Estimated by a model fitted to DFT

## body-centered tetragonal In(110) deposited on orthorhombic P2O5(100)
surrogate r²SCAN+rVV10 results
remark: this method failed a lab check: work of separation
separation work: 0.3 J/m2

## MnP-structured PdSi(011)/In(101) interface
surrogate r²SCAN+rVV10 results
remark: this method has passed no lab check, and failed one on pairs that react
ideal work of separation (W_sep): 1.6 J/m2

## fcc Th(100) deposited on orthorhombic Nb5B6(010)
surrogate r²SCAN+rVV10 results
separation work: 3.4 J/m2

## hexagonal WC(10-11) deposited on rhombohedral ZnTiO3(10-14)
surrogate r²SCAN+rVV10 results
remark: this method failed a lab check: work of separation
separation work: 2.4 J/m2